Output of a DFT surrogate for possibly hypothetical materials (not first-principles results):

compound & method & remark & ΔE_v (first layer relative to the second layer) [eV] \\
\hline
Ga₀.₇₅Al₀.₂₅Sb/In₀.₂₅Al₀.₇₅As₀.₅Sb₀.₅ heterojunction on a (001) InP substrate & ML-HSE06 + SOC & this method failed a lab check & 0.63 \\
AlSb/Mg₀.₆₂₅Cd₀.₃₇₅S heterojunction on a (001) Zn₀.₂₅Cd₀.₇₅Se substrate & ML-HSE06 + SOC & this method failed a lab check & 2.23 \\